# Values estimated by a neural network for possibly hypothetical materials (not simulated directly)

formula  functional  remark  n-type SBH [eV]
rock-salt TbAs (100) contact on cubic SiGe (110)  ML-r²SCAN+rVV10 with HSE06 band edges  this method failed a lab check; 4f levels left out  0.73
hexagonal LaCu2 (10-10) contact on hexagonal Na3P (0001)  ML-r²SCAN+rVV10 with HSE06 band edges  this method failed a lab check  -0.05
hexagonal Ru (10-10) contact on rock-salt NaH (100)  ML-r²SCAN+rVV10 with HSE06 band edges  this method failed a lab check  0.95
fcc Pt (100) contact on tetragonal ThOS (001)  ML-r²SCAN+rVV10 with HSE06 band edges  this method failed a lab check  -0.02
tetragonal CuAu (101) contact on hexagonal InGaO3 (0001)  ML-r²SCAN+rVV10 with HSE06 band edges  this method failed a lab check  0.14
fluorite-type NiSi2 (111) contact on orthorhombic AgCu2PS4 (110)  ML-r²SCAN+rVV10 with HSE06 band edges  this method failed a lab check  1.40
cubic ZrRu (100) contact on chalcopyrite MgGeAs2 (001)  ML-r²SCAN+rVV10 with HSE06 band edges  this method failed a lab check  0.87
tetragonal Y2BiO2 (001) contact on trigonal La2O2Se (0001)  ML-r²SCAN+rVV10 with HSE06 band edges  this method failed a lab check  0.74
marcasite-type CuSe2 (010) contact on orthorhombic InSbS3 (001)  ML-r²SCAN+rVV10 with HSE06 band edges  this method failed a lab check  0.75
body-centered tetragonal In (001) contact on rhombohedral CaCO3 (10-14), fit 3  ML-r²SCAN+rVV10 with HSE06 band edges  this method failed a lab check  3.21
FeB-type ZrGe (110) contact on hexagonal SrAs (10-10)  ML-r²SCAN+rVV10 with HSE06 band edges  this method failed a lab check  -0.01
orthorhombic Cu2GeTe3 (010) contact on orthorhombic RuGa2 (111)  ML-r²SCAN+rVV10 with HSE06 band edges  this method failed a lab check  0.90
monoclinic TaSb2 (001) contact on apatite Ca5P3O12F (0001)  ML-r²SCAN+rVV10 with HSE06 band edges  this method failed a lab check  2.75
hexagonal NbSe2 (0001) contact on tetragonal Na3PaF8 (001)  ML-r²SCAN+rVV10 with HSE06 band edges  this method failed a lab check  4.16
P6/mmm TaB2(10-11) on Pnnm GaSe(010)  ML-r²SCAN+rVV10 with HSE06 band edges  this method failed a lab check  1.04
Fm-3m NiSi2(111) on Pm-3m LaAlO3(110)  ML-r²SCAN+rVV10 with HSE06 band edges  this method failed a lab check  0.61
Pnnm CuSe2(010) on Pnma LaInO3(100)  ML-r²SCAN+rVV10 with HSE06 band edges  this method failed a lab check  2.07
B2 HoRh (100) contact on cubic Ag2O (110)  ML-r²SCAN+rVV10 with HSE06 band edges  this method failed a lab check; 4f levels left out  -0.04
hexagonal Zr5Al3C (10-10) contact on c-BN (110), fit 2  ML-r²SCAN+rVV10 with HSE06 band edges  this method failed a lab check  2.89
monoclinic HfTe3 (001) contact on orthorhombic AlGaN2 (110) [wurtzite (10-10)], fit 2  ML-r²SCAN+rVV10 with HSE06 band edges  this method failed a lab check  2.95
fcc Cu (111) contact on monoclinic MgGeO3 (110), fit 2  ML-r²SCAN+rVV10 with HSE06 band edges  this method failed a lab check  0.73
tetragonal WSi2 (110) contact on monoclinic YTaO4 (010)  ML-r²SCAN+rVV10 with HSE06 band edges  this method failed a lab check  0.82
rock-salt InTe (110) contact on cubic NaCl (100), fit 2  ML-r²SCAN+rVV10 with HSE06 band edges  this method failed a lab check  3.31
δ-Ni2Si (001) contact on cubic InAs (110)  ML-r²SCAN+rVV10 with HSE06 band edges  this method failed a lab check  -0.39